# Predictions of a model fitted to DFT for possibly hypothetical materials

With ML-r2SCAN meta-GGA, we obtain for a dilute Ta solute in Ir [Fm-3m] a heat of solution from its element of -2.35 eV.
With ML-r2SCAN meta-GGA, we obtain for dilute-limit Zr incorporation in Cu (copper) [Fm3̄m] a heat of solution from its element of 0.72 eV.